These calculated values have been blurred a little, so none is exact

{"compound": "monoclinic hafnium(IV) oxide", "space_group": "P2_1/c", "system": "Y-for-Hf substitution next to a C-for-O substitution (Y_Hf–C_O)", "method": "approximate HSE06", "association energy (energy released on pairing) for n-type limit, E_F = E_c [eV]": -0.92}
{"compound": "alpha-quartz SiO2", "space_group": "P3221", "system": "Al on Si's site next to As on Si's site", "method": "approximate HSE06", "association energy (energy released on pairing) for (Al_Si-As_Si)^-2 from Al_Si^-1 + As_Si^-1 [eV]": -0.68}
{"compound": "monoclinic ZrO2", "space_group": "P21/c", "system": "Ca on Zr's site next to Ta on Zr's site", "method": "approximate HSE06", "association energy (energy released on pairing) for (Ca_Zr-Ta_Zr)^-1 from Ca_Zr^-2 + Ta_Zr^+1 [eV]": 0.4}
{"compound": "4H-SiC", "space_group": "P63mc", "system": "Sc on Si's site next to a vacancy of Si", "method": "approximate HSE06", "remark": "Sc_Si–v_Si(0) can rearrange into a lower defect; the host may rearrange around Sc_Si–v_Si(0); Sc_Si–v_Si can rearrange into a lower defect; v_Si can rearrange into a lower defect", "association energy (energy released on pairing) for neutral defects [eV]": 1.26}
{"compound": "alpha-Al2O3", "space_group": "R-3c", "system": "Mg on Al's site next to Zn on Al's site", "method": "approximate HSE06", "association energy (energy released on pairing) for (Mg_Al-Zn_Al)^+1 from Mg_Al^0 + Zn_Al^+1 [eV]": 0.34}